Output of a DFT surrogate for real and hypothetical materials:

ML-r2SCAN meta-GGA run on Be on InGaP2(001) finished: interface energy E_int = 1.40 J m-2
ML-r2SCAN meta-GGA run on Nb–CdS(10-10) interface finished: interface energy E_int = -0.37 J m-2
ML-r2SCAN meta-GGA run on Mg2Cu–ZnTe(110) interface finished: interface energy E_int = 0.02 J m-2
ML-r2SCAN meta-GGA run on CaSc–AlGaN2(000-1) interface finished: interface energy E_int = -1.36 J m-2
ML-r2SCAN meta-GGA run on ScAl3 on c-BN(110) finished: interface energy E_int = 2.97 J m-2
ML-r2SCAN meta-GGA run on Rh2P–Si(110) interface finished: interface energy E_int = 0.04 J m-2
ML-r2SCAN meta-GGA run on TiAl–AlGaN2(000-1) interface finished: interface energy E_int = -0.69 J m-2
ML-r2SCAN meta-GGA run on VB on AlGaAs2(110) finished: interface energy E_int = 2.14 J m-2
ML-r2SCAN meta-GGA run on Ag3In–6H-SiC(000-1) interface finished: interface energy E_int = 1.83 J m-2
ML-r2SCAN meta-GGA run on Mo–6H-SiC(000-1) interface finished: interface energy E_int = 1.83 J m-2
ML-r2SCAN meta-GGA run on AuGa2–AlN(000-1) interface finished: interface energy E_int = 1.63 J m-2
ML-r2SCAN meta-GGA run on Hf2Ni on AlGaN2(0001) finished: interface energy E_int = -1.52 J m-2
ML-r2SCAN meta-GGA run on AuAl2 on c-BN(110) finished: interface energy E_int = 3.30 J m-2
ML-r2SCAN meta-GGA run on NbGa3 on InAs(110) finished: interface energy E_int = 1.15 J m-2
ML-r2SCAN meta-GGA run on TiAl3–Si(100) interface, with interfacial Sc finished: interface energy E_int = 0.79 J m-2
ML-r2SCAN meta-GGA run on TiZn3–Ge(110) interface finished: interface energy E_int = 0.63 J m-2
ML-r2SCAN meta-GGA run on Zr3Si2–AlN(0001) interface finished: interface energy E_int = 2.12 J m-2
ML-r2SCAN meta-GGA run on Nb2AlC–CdSe(0001) interface finished: interface energy E_int = -0.23 J m-2
ML-r2SCAN meta-GGA run on Ru2Si–CdTe(001) interface finished: interface energy E_int = 1.30 J m-2
ML-r2SCAN meta-GGA run on Ir–InP(110) interface finished: interface energy E_int = 0.66 J m-2
ML-r2SCAN meta-GGA run on PdSn on InAlP2(001) finished: interface energy E_int = 0.85 J m-2
ML-r2SCAN meta-GGA run on PtGe on In2AsP(110) finished: interface energy E_int = 0.58 J m-2
ML-r2SCAN meta-GGA run on ScRh3–Si(110) interface finished: interface energy E_int = -1.82 J m-2
ML-r2SCAN meta-GGA run on Mg2La–3C-SiC(110) interface finished: interface energy E_int = 1.47 J m-2